Note: every value here is a machine-learned estimate of the named method's result; none was calculated or measured. Some random noise has been added.

Applied to the Au(111)/TaSi2(10-11) (C40 structure) boundary decorated with 4.5 S atoms per square nanometre (remark: this method has passed no lab check, and failed one on pairs that react), ML-estimated r2SCAN+rVV10 gives the work of adhesion (energy per area to part the interface into relaxed surfaces, leaving the impurity where the energy is lower) as 0.83 J m⁻².
Property: relaxed separation work; system: Co(0001) deposited over H impurities at 9.5e14 cm⁻² on La2SiO5(100) (X1 oxyorthosilicate structure) (remark: this method failed a lab check: a work of adhesion's change between two substrates); ML-estimated r2SCAN+rVV10 value: 0.74 J m⁻².
ML-estimated r2SCAN predicts the relaxed film-substrate work of separation for an overlayer of W(110) on ZrC(110) (rock salt structure) with 1/3 ML of F at the buried interface (remark: not checked against measurements) to be 3.2 J m⁻².
What does ML-estimated r2SCAN+rVV10 give for the relaxed adhesion energy (work per area to split the interface, minimized over which surface keeps the impurity) of the Al(111)/AlN(10-10) (wurtzite structure) stack with B at 3/4 monolayer coverage between the layers (remark: this method failed its lab check)? 2.81 J m⁻².
In the ML-estimated r2SCAN+rVV10 description of an interface holding 3.5 atoms/nm² of N between Al3Sc(111) and B-terminated VB2(0001) (aluminium diboride structure) (remark: this method has passed no lab check, and failed one on pairs that react), the relaxed work of separation (cost per unit area of detaching the film, with the impurity on the more favourable face) is about 2.7 J m⁻².
Q: What is the ML-estimated r2SCAN relaxed work of separation (cost per unit area of detaching the film, with the impurity on the more favourable face) for the Sn(100)/ZrO2(110) (polar orthorhombic hafnia structure) interface after the addition of a sheet density of 9.9e14 P atoms per cm² (remark: not checked against measurements)? A: about 0.38 J m⁻².
Applied to Ta(110) on TiSi2(010) (C54 structure) with Cl impurities at 1.0e15 cm⁻² trapped beneath the film (remark: not checked against measurements), ML-estimated r2SCAN gives the relaxed separation work as 0.07 J m⁻².
Based on ML-estimated r2SCAN, the relaxed work of separation (cost per unit area of detaching the film, with the impurity on the more favourable face) for the RuAl(110)/WB(112) (α-MoB structure) interface with F at a dose of 7.8e14 cm^-2 (remark: not checked against measurements) is estimated at 0.65 J m⁻².
Based on ML-estimated r2SCAN+rVV10, the work of separation (relaxed separated slabs minus the joined interface, per unit area, with the impurity on its preferred side) for a layer of Sn(100) on a substrate of Li3PO4(110) (lithiophosphate structure) with an amount of Cl equivalent to 1.08 ML sandwiched between them (remark: this method failed a lab check: a work of adhesion's change between two substrates) is estimated at about 0.3 J m⁻².
Using ML-estimated r2SCAN, we find that the relaxed work of separation for Ru(0001) on SrF2(110) (fluorite structure) with Si at a dose of 7.5e14 cm^-2 trapped beneath the film (remark: not checked against measurements) is 0.4 J m⁻².
